A fitted model's guesses for materials that may not exist (not simulated directly)

crystal & symmetry & case & method & remark & result \\
\hline
monolayer α-In2Se3 (octahedral In down) on Fe(110) & - & - & ML-r2SCAN+rVV10 & - & rigid work of separation 3.93 J/m2 \\
a-N$_{0.6}$Ga$_{0.4}$O$_{1.5}$/4H-SiC & - & - & ML-r2SCAN with hybrid band edges & a learned potential made the glass; this method failed a lab check & conduction-edge offset (insulator minus the semiconductor) 0.90 eV \\
a-La$_2$O$_3$–Al$_2$O$_3$ (74 mol% La$_2$O$_3$, 26 mol% Al$_2$O$_3$) & - & - & ML-r2SCAN & a learned potential made the glass & estimated bandgap with tail states 3.90 eV \\
Cu$_3$Au (111)–LaScO$_3$ (010) interface & - & - & ML-r2SCAN+rVV10 with HSE06 band edges & - & n-type barrier height 3.40 eV \\
Ag(Bi) alloy at 650 K & - & - & ML-r2SCAN & - & ΔG$_{seg}$ at grain boundaries -0.32 eV \\
HoNi4Cd & F-43m & (331) surface & ML-r2SCAN & - & electron work function 3.96 eV \\
a-Si$_{0.79}$Mg$_{0.21}$O$_{1.15}$N$_{0.43}$ & - & - & ML-r2SCAN & a learned potential made the glass & form. energy -2.34 eV atom⁻¹ \\
KNb3O8 & Pnma & - & ML-HSE06 & - & estimated electronic band gap 4.38 eV \\
Hf$_5$Si$_3$(0001) surface & P6$_3$/mcm & - & ML-r2SCAN & - & electron work function 3.33 eV \\
TaFe7B & Cmmm & (221) surface & ML-r2SCAN & - & surface energy γ 2.57 J/m2 \\
CaPbO$_3$ (calcium metaplumbate) & R-3 & (0001) surface plane & ML-r2SCAN & - & E$_{vac}$ − E$_{VBM}$ 4.67 eV \\
a-Al$_2$O$_3$–Nb$_2$O$_5$–ZrO$_2$ (75 mol% Al$_2$O$_3$, 10.2 mol% Nb$_2$O$_5$, 14.8 mol% ZrO$_2$) & - & - & ML-r2SCAN+rVV10 & a learned potential made the glass & energy of formation from the elements -3.21 eV atom⁻¹ \\
La$_3$Ta$_3$FeP$_{10}$Ir$_6$Ru(110) surface & Pmn2$_1$ & - & ML-r2SCAN & - & surface energy γ 1.54 J/m2 \\
alpha-gallium fluoride(10-14) surface & - & from the bulk band edges & ML-HSE06 & - & E$_{vac}$ − E$_{VBM}$ 12.06 eV \\
NiTe$_2$ contact to monolayer SnSe$_2$ & - & - & ML-r2SCAN+rVV10 & - & rigid work of separation 0.32 J/m2 \\
ScZn$_3$Sb$_6$Au$_{14}$ & I4/mmm & - & ML-r2SCAN & - & B$_0$ 97 GPa \\
Ac$_2$LaCs$_3$O$_6$ & C2/c & - & ML-r2SCAN & - & conduction-band effective mass 0.55 m0 \\
AgInSeS & I212121 & neutral Ag vacancy, Ag-rich & ML-r2SCAN & - & defect formation energy 0.85 eV \\
Ta(110) on YF3(010) (β-YF3 structure) & - & - & ML-r2SCAN+rVV10 with HSE06 band edges & - & n-type barrier height 3.37 eV \\
P$_2$O$_3$ (phosphorus trioxide) & P2$_1$/c & (001) surface plane, from the bulk band edges & ML-r2SCAN+rVV10 & - & E$_{vac}$ − E$_{VBM}$ 6.32 eV \\
Rh$_2$Sr$_2$Si & C2/c & - & ML-r2SCAN & - & ħω_p 2.63 eV \\
Cu$_4$Y$_5$Te & C2/m & - & ML-r2SCAN & - & B$_0$ 66 GPa \\
Sc3Zr2N4 & R-3m & (02-21) surface & ML-PBEsol & - & electron work function 2.77 eV \\
CuLa$_3$Si$_2$ & Pnma & - & ML-r2SCAN & - & ħω_p 1.25 eV \\